# ML estimates for real and hypothetical materials (not calculations)

[ML-PBEsol] Si4Sn4Mo5P4 (P-6m2): shear modulus μ = 75 GPa
[ML-r²SCAN+rVV10] CaCr₄O₁₄Sr₃ (C2/m): shear modulus μ = 33.1 GPa
[ML-PBEsol] NaPt₈ (P3̄m1): shear modulus μ = 75 GPa
[ML-r2SCAN] SrSO3 (Pnma): shear modulus μ = 32.5 GPa
[ML-r2SCAN] EuGeLi₂S₄ (I4̄2m): shear modulus μ = 26.7 GPa
[ML-r2SCAN] CuMn₈W (I4/mmm): shear modulus μ = 64 GPa
[ML-r2SCAN] Co₂Ni₁₅Pd₃Rh₈Sc₆ (Immm): shear modulus μ = 77 GPa
[ML-r2SCAN] Co16CP15 (Cm): shear modulus μ = 123 GPa